ML estimates for materials that may not exist:

With ML-r2SCAN+rVV10, we obtain for lead selenide (100) [Fm-3m] with a barium titanate (100) [P4mm] overlayer a minimum atom–atom distance between film and substrate of 2.6 Å.

Calculations on CdAg3 (I4/mmm) with ML-r2SCAN+rVV10 yield a density of states at the Fermi level of 0.26 per eV per atom.

With ML-HSE06, we obtain for the MnPtB2O6(01-12) surface (R-3) (from the bulk band edges) an EA of 4.4 eV.

With ML-r2SCAN+rVV10, we obtain for melt-quenched amorphous boron niobium silicon oxide (Nb/(B+Nb+Si) = 0.34, Si/(B+Nb+Si) = 0.3) (remark: a learned potential made the glass) an avg. CN of cations of 4.1.

With ML-r2SCAN, we obtain for BaAgPt2Zn (C2/m) a ratio of absorption cross-section to particle volume for a small sphere suspended in water at wavelengths of 700 to 1350 nm of 6.7 μm²/μm³.

Calculations on MoGa2O5 (P-1) with ML-r2SCAN yield a Young's modulus of 227 GPa.

With ML-r2SCAN, we obtain for In3PdMg4 (P4/mmm) an elastic stiffness C44 of 25 GPa.

Calculations on Zn7PtAg2 (P-4m2) with ML-r2SCAN yield an ε_2 at 5 eV excluding the intraband (Drude) term of 4.2.